compound; space group; method; remark; result
triclinic NaLiRuBr6; No. 1; ML-r²SCAN+U+rVV10; -; estimated VBM–CBM gap 0.49 eV
Ta-ended Ta2N(10−11) (ε-Fe2N structure) covered by La(111); -; ML-r²SCAN+rVV10; this method failed a lab check; interface separation energy 3.25 J m⁻²